CsSb2Br7(001) surface (space group P-1, no. 2), from the bulk band edges / ML-r²SCAN+rVV10 / ionisation energy 6.6 eV
Ga2Zn4Hf3(131) surface (space group C2/m, no. 12) / ML-r2SCAN / specific surface energy 1.7 J m-2
IrRu3Y2 (space group R-3m, no. 166) / ML-r2SCAN / plasma frequency 3.8 eV
CoICl (space group Cc, no. 9) / ML-r²SCAN+U / compression modulus 11 GPa
a-HfO2/CoRu interface / ML-r2SCAN (remark: a learned potential made the glass; this method failed a lab check) / effective work function of the metal on the dielectric 4.4 eV
Zn0.5Mg0.5S0.375Se0.625/ZnSe interface, pseudomorphic on InP(001) / ML-HSE06 + SOC (remark: this method failed a lab check) / valence band offset (first layer relative to the second layer) -0.6 eV
Sr5Pd6Zn6 (space group Im-3m), (211) surface / ML-r2SCAN / specific surface energy 0.8 J m-2
Ra3B2Pt3S2F32 (space group P2_1, no. 4) / ML-r2SCAN (remark: without LO-TO splitting) / highest-frequency Γ mode without LO–TO splitting 1065 1/cm
Cu12InCd2AlHf2 (space group P2/m, no. 10) / ML-r2SCAN / plasma frequency 3.9 eV
Rb4TeO5 (space group P-1, no. 2), Rb_i center / ML-r²SCAN with HSE06 band edges (remark: further charges may be stable) / (+1/0) CTL above the VBM 3.1 eV
SnTe3O8 (space group Ia-3, no. 206), Mn_Sn center / ML-r²SCAN with HSE06 band edges (remark: further charges may be stable) / (0/-1) CTL above the VBM 2.2 eV
LaOS(201) grown on KMnF3(100) / ML-r²SCAN+rVV10 with HSE06 band edges / valence band offset (film relative to the substrate) 2.1 eV
CaPd7Cl14F2 (space group P21/m), (001) surface, from the bulk band edges / ML-r²SCAN+U / ionisation energy 7.0 eV
LaOF (space group P4/nmm), Mg on La's site / ML-DD-RSH-CAM (remark: further charges may be stable) / (0/-1) CTL above the VBM 2.2 eV
Cu(001)/ZrO2(101) (tetragonal zirconia structure) / ML-r²SCAN+rVV10 with HSE06 band edges / Schottky barrier to the conduction band 1.6 eV
CuNiP4 (space group P2/m, no. 10) / ML-r2SCAN / estimated energy gap 0.0 eV
Mn2RbBr5 (space group Cmcm, no. 63) / ML-r²SCAN+U+rVV10 / hole effective mass 4 m_0
RhCr(211) surface (space group I4/mmm, no. 139) / ML-r2SCAN / *CO adsorption energy ΔE from r2SCAN -2.2 eV
Ba2ZrO4 (space group I4/mmm), Zr on Ba's site / ML-r²SCAN with HSE06 band edges (remark: further charges may be stable) / (+1/0) CTL above the VBM 4.4 eV
a-Al2O3/TaW interface / ML-r2SCAN (remark: a learned potential made the glass) / unrelaxed work of adhesion 2.9 J m-2
Tl(0001)/TiC(110) (rock salt structure) / ML-r²SCAN+rVV10 (remark: this method failed a lab check) / interfacial work of separation 1.9 J m-2
a-SiCaON (34.9 at.% Si, 6.7 at.% Ca, 22.2 at.% O and 36.2 at.% N) / ML-r2SCAN (remark: a learned potential made the glass) / static dielectric constant 9
amorphous Sn73B16In11 oxide / ML-r²SCAN+rVV10 (remark: a learned potential made the glass) / energy of formation from the elements -1.8 eV per atom
Cu3Au(111)/NaCl(110) (rock salt structure) / ML-r²SCAN+rVV10 (remark: this method failed a lab check) / interfacial work of separation 0.5 J m-2